Estimates for ideal, clean interfaces

ML-r²SCAN+rVV10 gives the Fm-3m Ir(111)/P42/mnm IrO2(100) interface a work of separation of 2.63 J/m². ML-r²SCAN+rVV10 gives R3m NiS(11-20) on R-3c LaCuO3(01-12) a work of separation of 1.54 J/m². ML-r²SCAN+rVV10 gives the Pm-3m TiRu(100)/Pnma NiSi(111) interface a work of separation of 4.6 J/m². ML-r²SCAN+rVV10 gives the Fm-3m MgS(100)/Fm-3m Rb2TeCl6(100) interface a work of separation of 0.19 J/m².